Rough figures, taken from calculations and perturbed at random.

Property: association energy (positive means attraction) for neutral pair from neutral constituents; system: the In$_{Hf}$–S$_{O}$ pair in monoclinic hafnia (remark: a level of In_Hf–S_O may be missing); approximate hybrid DFT (HSE06) value: 1.3 eV.
Method: approximate DFT (r2SCAN); property: GB segregation energy at the energetically preferred site; structure: tin in aluminum at 600 K; value: about -0.72 eV.
The approximate r2SCAN with HSE06 band edges prediction for the E$_{c}$ − E$_{F}$ at the interface of H-terminated diamond (001) contacted by Ti$_{5}$Ge$_{3}$ (remark: this method failed its lab check) is about 5.17 eV.
The approximate DFT (r2SCAN) functional places the impurity segregation energy (interface minus bulk Si$_{0.5}$Ge$_{0.5}$) for the Si$_{0.5}$Ge$_{0.5}$/Si(111) heterojunction with F incorporated interstitially at the interface (0.65×10¹⁴/cm²) (remark: the alloy is an ordered stand-in) at 0.14 eV.
Note that the approximate DFT (r2SCAN) impurity-vacancy binding energy (positive for attraction) for vacancy-assisted diffusion of substitutional copper on rhodium sites in fcc rhodium metal is about 0.01 eV.
With the approximate DFT (r2SCAN) functional, the formation energy ΔE$_{f}$ per vacancy for vacancy-assisted diffusion of substitutional chromium on ruthenium sites in hcp ruthenium works out to about 2.93 eV.
The table lists the approximate DFT (r2SCAN) change in the band discontinuities (Si$_{0.75}$Ge$_{0.25}$ minus silicon) for Pb in place of Ge or Si at the interface of Si0.75Ge0.25 on Si(001) (0.84×10¹⁴ per cm²) (remark: the alloy is an ordered stand-in) as 0.0 eV.
Entry for Fe in place of Al or Ga at the interface of Al0.25Ga0.75N on GaN(0001) (2.85×10¹⁴ per cm²): approximate DFT (r2SCAN) impurity segregation energy (interface minus bulk GaN) = about 0.02 eV.
Modelling the Hf$_{In}$–Li$_{Zn}$ pair in monoclinic IGZO (InGaZnO$_{4}$) (P2/m, long-range-ordered alloy) with approximate hybrid DFT (HSE06), one finds that the association energy (positive means attraction) for neutral pair from neutral constituents is 2.60 eV.
For 4H-SiC (000$\bar{1}$) contacted by Ni$_{2}$In (remark: this method failed its lab check), the approximate r2SCAN with HSE06 band edges E$_{c}$ − E$_{F}$ at the interface is 1.40 eV.
Going by approximate HSE06 + SOC, the conduction band offset ΔE$_{c}$ (positive if lower in Si$_{0.875}$Sn$_{0.125}$) for the junction between Si$_{0.875}$Sn$_{0.125}$ and Si$_{0.4375}$Ge$_{0.5625}$, (001) orientation, at the in-plane lattice constant of Si should be 0.29 eV.
Here the shift in band alignment of AlN with respect to GaN for interstitial H at the AlN/GaN(0001) interface (2.85×10¹⁴/cm²) is given by approximate hybrid DFT (HSE06) as -0.2 eV.
When a film of Bi$_{2}$Ru$_{2}$O$_{7}$ (111) [Fd$\bar{3}$m] on GeTe (111) [Fm$\bar{3}$m] (remark: this method failed a lab check: a barrier's change between two metals on one substrate) is treated with approximate r2SCAN+rVV10 with HSE06 band edges, the E$_{F}$ − E$_{v}$ at the interface is -0.8 eV.
System: a film of YMg (100) [Pm$\bar{3}$m] on MnS (100) [Fm$\bar{3}$m] (remark: this method failed a lab check: a barrier's change between two metals on one substrate); functional: approximate r2SCAN+rVV10 with HSE06 band edges; E$_{F}$ − E$_{v}$ at the interface: about 2.11 eV.
With exchange and correlation described by approximate PBE0, the association energy (positive means attraction) for (Ge$_{Si}$–Cu$_{i}$)$^{2+}$ formed from Ge$_{Si}^{0}$ + Cu$_{i}^{2+}$ for the Ge$_{Si}$–Cu$_{i}$ pair in α-quartz silica is about 0.18 eV.
For the impurity energy at the interface relative to the Si interior of phosphorus substituted for germanium or silicon at the interface of Si$_{0.5}$Ge$_{0.5}$ grown on Si(001) (0.84×10¹⁴/cm²) (remark: the alloy is an ordered stand-in), approximate DFT (r2SCAN) yields 0.03 eV.
